Machine-learning estimates, not calculations

Sc-terminated ScB2(11−21) (aluminium diboride type)–Nb(110) interface / surrogate r2SCAN+rVV10 (remark: this method has passed no lab check, and failed one on pairs that react) / ideal work of separation 2.7 J m-2
ZrO2(111) (baddeleyite structure)–Ce(001) interface / surrogate r2SCAN+rVV10 (remark: this method failed a lab check: a work of adhesion's change between two substrates) / ideal work of separation 1.8 J m-2
orthorhombic Mo2C(010) with a cubic Ir(100) overlayer / surrogate r2SCAN+rVV10 / ideal work of separation 5.6 J m-2
hexagonal ZnO(0001)B with an orthorhombic Cu3Ge(001) overlayer / surrogate r2SCAN+rVV10 (remark: this method failed a lab check: work of separation) / ideal work of separation 1.5 J m-2